BaCd4Se2S3 in P-4m2, #115 / ML-r²SCAN+rVV10 shifted to the HSE06 gap / direct-transition absorption coefficient α(589 nm): 1.5 per μm
potassium thallium chloride KTl3Cl4 in Im-3m, #229 / ML-r²SCAN+rVV10 / electron density-of-states effective mass: 0.73 mₑ
potassium lithium titanium selenide KLi3TiSe4 in P-43m, #215 / ML-HSEsol / volume per atom: 27.6 Å3/atom
scandium nickel antimonide Sc6NiSb2 in P-62m, #189 / ML-r²SCAN / largest intraband plasma frequency: 3.42 eV
Fe4Bi2Se3S6 in P1, #1 / ML-r²SCAN+U / ρ_calc: 5.21 g/cm³
tantalum niobium silver oxide TaNb2Ag3O9 in P-1, #2 / ML-r²SCAN+rVV10 shifted to the HSE06 gap / n(589 nm): 2.36
Sr2Nb2Ga4Ni3Ir5 in Amm2 / ML-r²SCAN / single-crystal elastic constant C44: 57.0 GPa
Pd8AgTe2 in P-62m / ML-r²SCAN / Poisson ratio: 0.398
cobalt silicide Co25Si9 in P-3, #147 / ML-r²SCAN / absorptive part of the interband relative permittivity at 1.25 eV: 34.3
cesium lead cobalt bromide CsPbCo2Br8 in P-1, #2 / ML-r²SCAN+U+rVV10 shifted to the HSE06 gap / limiting efficiency of a 0.5-micrometre-thick solar cell based on the direct absorption spectrum: 26.4 %
Zr19Ge3N14 in P-6m2, #187 / ML-r²SCAN / reflectance at a wavelength of 450 nm: 52.5 %
Ag4SiBe2 in P42/mnm, #136 / ML-r²SCAN / plasmonic quality factor −ε_1/ε_2 at 633 nm: 0.42
magnesium gallium telluride MgGa2Te4 in I-4, #82 / ML-r²SCAN+rVV10 / characteristic Debye temperature Θ: 194 K
Ca35La3Y7CoCu14 in Cc, #9 / ML-r²SCAN / DOS at the Fermi level: 0.75 per eV per atom
K5V2SbO10 in P1, #1 / ML-r²SCAN shifted to the HSE06 gap / Δn (long-wavelength limit): 0.043
Ba4Lu2O4(O2)3 in P-1, #2 / ML-HSE / total magnetic moment per atom: 0.000 μB/atom
BaGeAs2O7 in Pnma, #62 / ML-r²SCAN / electron density-of-states effective mass: 2.00 mₑ
Zn2GaSbO6 in R3, #146 / ML-HSE / below-gap reflectance: 0.112
Ca-Mg-Ir-Rh compound Ca5MgIr2Rh2 in Cmm2, #35 / ML-r²SCAN / 700–1350 nm absorption cross section per volume of a sphere in water in the small-particle limit: 6.53 μm²/μm³
potassium cerium hydride K2CeH6 in P-31c, #163 / ML-r²SCAN+rVV10 / effective hole mass along the crystallographic c axis: 9.7 mₑ
Fr3SbPd2O6 in P-3m1, #164 / ML-r²SCAN shifted to the HSE06 gap / n_o(589 nm): 2.01
Al4V3Zn2P3O23 in P-1, #2 / ML-HSE / below-gap reflectance: 0.081
YTlSn2Se4 in P2/m / ML-r²SCAN + SOC / band gap E_g including spin-orbit coupling (r2SCAN): 0.25 eV
Rh2TiGe in P4/mmm / ML-r²SCAN / minimum plasma frequency: 3.54 eV
Pm-3m Sr3BiN(110) on I4/mmm La2O2Te(103) / ML-r²SCAN+rVV10 / potential step due to the interface dipole: -0.86 eV
Li10Zn4O9 in P42/nmc / ML-r²SCAN / highest long-wavelength LO phonon frequency ω_LO: 718 cm^-1
tantalum bismuth antimonide Ta6BiSb7 in C2/m, #12 / ML-r²SCAN+rVV10 / reflectance at a wavelength of 450 nm: 46.3 %
rubidium yttrium lanthanum sulfide Rb3YLa2S6 in C2/m, #12 / ML-HSE / predicted minimum direct band gap with spin-orbit coupling: 3.58 eV
hafnium yttrium sulfide Hf2YS in Cmcm, #63 / ML-r²SCAN / reflectance at a wavelength of 450 nm: 47.2 %
Ga8SeS7F8 in Cmcm, #63 / ML-r²SCAN+rVV10 / band gap pressure coefficient: 50 meV/GPa
Ti-Fe-Rh compound Ti6FeRh in Cc, #9 / ML-r²SCAN / real part of the dielectric function at 633 nm: 1.3
cerium zirconium nitride CeZr2N4 in C2/m, #12 / ML-r²SCAN / cohesion energy: 6.70 eV/atom